Rough figures, taken from calculations and perturbed at random

{"formula": "alpha-SnO", "sg": "#129", "case": "(N_{O}–In_{Sn}) defect complex", "xc": "approximate HSE06 hybrid DFT", "(0/−) charge transition level above the VBM [eV]": 0.08}
{"formula": "hexagonal GeO₂", "case": "(Y_{Ge}–Si_{Ge}) defect complex", "xc": "approximate HSE06 hybrid DFT", "remark": "Si_Ge–Y_Ge can rearrange into a lower defect; the host may rearrange around Si_Ge–Y_Ge(+1); the host may rearrange around Si_Ge–Y_Ge(+2)", "(2+/+) charge transition level above the VBM [eV]": 0.51}
{"formula": "c-BN", "case": "V_{B} center", "xc": "approximate HSE06 hybrid DFT", "remark": "v_B(-3) may not be converged", "(2−/3−) charge transition level above the VBM [eV]": 2.88}
{"formula": "HfSiO₄", "sg": "#141", "case": "(V_{Hf}–Ti_{Hf}) defect complex", "xc": "approximate HSE06 hybrid DFT", "remark": "the host may rearrange around Ti_Hf–v_Hf(+2); the host may rearrange around Ti_Hf–v_Hf(+1)", "(2+/+) charge transition level above the VBM [eV]": 0.71}
{"formula": "ordered Hf₀.₅Zr₀.₅O₂", "sg": "#7", "case": "(Sr_{Hf}–F_{O}) defect complex, ordered alloy structure", "xc": "approximate HSE06 hybrid DFT", "(−/3−) charge transition level above the VBM [eV]": 5.34}
{"formula": "monoclinic Ga₂O₃", "case": "C_{O} center", "xc": "approximate HSE06 hybrid DFT", "(0/−) charge transition level above the VBM [eV]": 3.49}
{"formula": "monoclinic HfO2", "sg": "P21/c", "case": "W on Hf's site next to a vacancy of O", "xc": "approximate HSE06 hybrid DFT", "remark": "some electrons of W_Hf–v_O(-3) may be the host's own", "(2−/3−) charge transition level above the VBM [eV]": 5.23}
{"formula": "w-AlN", "case": "(V_{Al}–S_{N}) defect complex", "xc": "approximate HSE06 hybrid DFT", "remark": "S_N–v_Al can rearrange into a lower defect", "(−/2−) charge transition level above the VBM [eV]": 2.76}
{"formula": "cassiterite (SnO₂)", "case": "(V_{O}–Ga_{Sn}) defect complex", "xc": "approximate HSE06 hybrid DFT", "remark": "at or just beyond a band edge in HSE06", "(+/0) charge transition level above the VBM [eV]": 3.17}
{"formula": "diamond cubic Si", "case": "(P_{Si}–As_{Si}) defect complex", "xc": "approximate HSE06 hybrid DFT", "(2+/+) charge transition level above the VBM [eV]": 0.6}
{"formula": "monoclinic ZrO₂", "sg": "#14", "case": "(Y_{Zr}–C_{O}) defect complex", "xc": "approximate HSE06 hybrid DFT", "(0/−) charge transition level above the VBM [eV]": 3.38}
{"formula": "rock-salt MgO", "case": "B_{Mg} center", "xc": "approximate HSE06 hybrid DFT", "remark": "some electrons of B_Mg(-2) may be the host's own", "(−/2−) charge transition level above the VBM [eV]": 6.35}
{"formula": "ZnGaInO₄", "sg": "#10", "case": "(N_{O}–Al_{Ga}) defect complex, ordered alloy structure", "xc": "approximate HSE06 hybrid DFT", "remark": "Al_Ga–N_O(+4) has rearranged away from the named sites; Al_Ga–N_O(+4) may not be converged", "(4+/2+) charge transition level above the VBM [eV]": 0.24}
{"formula": "zinc-blende CdTe", "sg": "F-43m", "case": "Cl on Te's site next to Cl on Te's site", "xc": "approximate HSE06 hybrid DFT", "remark": "the host may rearrange around Cl_Te–Cl_Te(0)", "(2+/0) charge transition level above the VBM [eV]": 1.36}
{"formula": "cubic BAs", "sg": "F-43m", "case": "vacancy of As next to a vacancy of B", "xc": "approximate HSE06 hybrid DFT", "remark": "v_As–v_B(-2) can rearrange into a lower defect; v_As–v_B can rearrange into a lower defect", "(2−/3−) charge transition level above the VBM [eV]": 2.28}
{"formula": "4H-SiC", "case": "(Hᵢ–V_{C}) defect complex", "xc": "approximate HSE06 hybrid DFT", "(+/0) charge transition level above the VBM [eV]": 2.46}